# Machine-learning estimates (not calculations)

Formula & Space group & Theory & Result \\
\hline
SrZn2V2O8 & P-3, No. 147 & ML-DFT (r2SCAN) & Frohlich coupling strength for holes 9 \\
Ti2NiPdCu2Al2 & P-4m2, No. 115 & ML-DFT (r2SCAN) & worst-axis ρ0λ 19 ×10⁻¹⁶ Ω m² \\